Q: What does ML-r²SCAN+rVV10 give for Hf5Ge3 (10-10) on Ge (100) (remark: this method failed a lab check)?
A: The work of separation (WoS) is 2.99 J/m².